# Machine-learning estimates for materials that may not exist (not simulated directly)

Calculations on tetragonal BaTe3 (101) deposited on hexagonal BeO (0001)B, lattice match 2 with ML-r2SCAN+rVV10 with HSE06 band edges yield a VBO (film relative to the substrate) of 3.08 eV. With ML-r2SCAN, we obtain for non-crystalline (Ta2O5)0.527(TeO2)0.45(Al2O3)0.023 (remark: a learned potential made the glass) an energy of formation of -2.48 eV per atom. Calculations on BeAl2TeSe3 (P1, triclinic) (absolute temperature 300 K) with ML-r2SCAN+rVV10 yield a κL (isotopically pure) of 13.7 W m⁻¹ K⁻¹. Calculations on the SrZrO3/Ca0.5Pb0.5Sn0.5Ti0.5O3 heterojunction on a (001) SrSnO3 substrate with an ML model of a dielectric-dependent hybrid+SOC (remark: this method failed a lab check) yield a VBO (first layer relative to the second layer) of -1.49 eV.